Estimates, from a fitted model

# ML-estimated formation enthalpy per atom [eV atom⁻¹]; ML-estimated Debye temperature θ_D [kelvin]; ML-estimated total thermal conductivity [W m⁻¹ K⁻¹]
InB (Pm-3m, No. 221) 0.21, 304, 54
Na3ZrInI4Cl6 -1.57, 146, 0.55
FeW6O13 -1.97, 429, 7.3
La3PtBr3O4 -2.83, 234, 2.34
Sc2Cu2S5 -1.37, 333, 2.10
Sb2CO7 -1.47, 371, 5.2
K6Al2CuF14 -3.24, 347, 1.75
V0.76Mo0.24O2 -2.40, 595, 3.44
Nb2Mn -0.06, 368, 21.2
FeLu7 -0.11, 189, 5.1
V2AuC -0.38, 370, 20.5
Ti2Al3 -0.43, 580, 29.7
Ho3Ni4Ge3 -0.78, 330, 10.7
TeSiO4 -2.09, 402, 3.17
Br4K2Mg -1.98, 183, 1.02
Ti0.98Al0.02 -0.04, 414, 18.8